{"formula": "trigonal Nb15Ga5Te2C5N3", "sg": "P-3m1, #164", "case": "(0001) slab", "xc": "ML-DFT (r2SCAN)", "work function φ [eV]": 4.7}
{"formula": "4H-SiC with an a-Be0.8Y0.2O1.1 overlayer", "xc": "ML-r2SCAN with hybrid band edges", "remark": "a learned potential made the glass; this method failed a lab check", "conduction band offset (Be0.8Y0.2O1.1 relative to 4H-SiC) [eV]": 1.4}
{"formula": "cubic Hf4Ru7As6", "sg": "Im-3m, #229", "case": "(111) slab", "xc": "ML-DFT (r2SCAN)", "surface energy per unit area [J m⁻²]": 1.6}
{"formula": "orthorhombic Ba2SrIn2Sn2Ge", "sg": "Pnma, #62", "xc": "ML-DFT (PBEsol)", "formation energy per atom [eV atom⁻¹]": -0.6}
{"formula": "monoclinic MnGeO2", "sg": "P21, #4", "xc": "ML-r2SCAN+U+rVV10", "formation energy per atom [eV atom⁻¹]": -1.6}
{"formula": "orthorhombic La3SnN2", "sg": "Pmmn, #59", "xc": "ML-r2SCAN+rVV10", "bulk modulus K [GPa]": 66}
{"formula": "cubic Sc4Ru3Ga", "sg": "Im-3m, #229", "case": "(211) slab", "xc": "ML-DFT (r2SCAN)", "work function φ [eV]": 3.5}
{"formula": "R-3c Zr3O(0001) on P21/c HfO2(111), fit 2", "xc": "ML-r2SCAN+rVV10 with HSE06 band edges", "remark": "this method failed a lab check", "electron injection barrier [eV]": 1.2}
{"formula": "amorphous (Ta2O5)0.379(SiO2)0.441(SnO2)0.179", "xc": "ML-r2SCAN+rVV10", "remark": "a learned potential made the glass", "tensile modulus [GPa]": 81}
{"formula": "hexagonal Y3PtAl3As2", "sg": "P-62m, #189", "xc": "ML-DFT (r2SCAN)", "electrical resistivity at 300 K [micro-ohm cm]": 54}
{"formula": "Pb(001) in contact with NaF(001)", "xc": "ML-r2SCAN+rVV10 with HSE06 band edges", "electron injection barrier [eV]": 4.1}
{"formula": "CdS(10-10) with a LaH2 overlayer", "xc": "ML-DFT (r2SCAN)", "interfacial energy [J m⁻²]": -2.0}
{"formula": "orthorhombic CoTa8Se8", "sg": "Pnma, #62", "xc": "ML-DFT (r2SCAN)", "bulk modulus K [GPa]": 59}
{"formula": "Fe5IrSi3O15", "sg": "P21/m", "xc": "ML-HSE06 with spin-orbit coupling where it matters, over all directions", "electron effective mass m* [m_e]": 11}
{"formula": "monoclinic CuGa2AsTe2", "sg": "Cm, #8", "xc": "ML-hybrid DFT (HSE06)", "predicted band-gap energy [eV]": 0.9}
{"formula": "rhombohedral K4Dy3BiSe8", "sg": "R-3m, #166", "case": "(10-11) slab, from the bulk band edges", "xc": "ML-r2SCAN+rVV10", "remark": "4f levels left out", "ionization energy [eV]": 4.7}
{"formula": "NbB on 3C-SiC(001)", "xc": "ML-r2SCAN with HSE06 band edges", "remark": "this method failed a lab check", "electron injection barrier [eV]": 0.5}
{"formula": "AlN(000-1) with a LaPd3 overlayer", "xc": "ML-DFT (r2SCAN)", "interfacial energy [J m⁻²]": 1.6}
{"formula": "Ca7Bi2S10", "sg": "P-1", "case": "(01-1) surface", "xc": "ML-DFT (r2SCAN)", "ionization energy [eV]": 5.0}
{"formula": "tetragonal SiNi4Rh2S6", "sg": "I-42m, #121", "xc": "ML-r2SCAN+D4", "modulus of rigidity [GPa]": 46}
{"formula": "W(110) in contact with AlF3(10−10)", "xc": "ML-r2SCAN+rVV10 with HSE06 band edges", "electron injection barrier [eV]": 3.4}
{"formula": "CuNb2O6", "sg": "C2/m", "case": "(111) surface", "xc": "ML-DFT (r2SCAN)", "surface energy per unit area [J m⁻²]": 0.7}
{"formula": "monoclinic ordered Cs0.25Na0.75InTe2", "sg": "Cc, #9", "xc": "ML-r2SCAN and r2SCAN+rVV10", "static relative permittivity": 10}
{"formula": "monoclinic ordered Ga0.75Al0.25O", "sg": "Cm, #8", "case": "Al monovacancy, in the growth regime where the defect forms most readily", "xc": "ML-r2SCAN with HSE06 band edges", "remark": "further charges may be stable", "defect formation energy at mid-gap [eV]": 4.6}